Output of a DFT surrogate (not calculations).

| formula | space group | theory | estimated band gap [eV] |
|---|---|---|---|
| Cs2P2Pd | Cmcm | ML-r2SCAN+rVV10 | 1.13 |
| Ge3Pt4SiTe4 | R3 | ML-r2SCAN+rVV10 | 0.40 |
| Be8Ca2Li3N9V | P-1 | ML-DFT (r2SCAN) | 0.65 |
| Hf2AsSe2 | R-3m | ML-DFT (r2SCAN) | 0.00 |
| B2NaNbO6 | C222_1 | ML-DFT (r2SCAN) | 3.75 |
| AlCo5Ga2Hf3La2Si3 | P6_3/mcm | ML-DFT (r2SCAN) | 0.00 |
| Br4CsInK2 | P2/m | ML-r2SCAN+rVV10 | 3.41 |
| V9Si | P4/m | ML-DFT (r2SCAN) | 0.00 |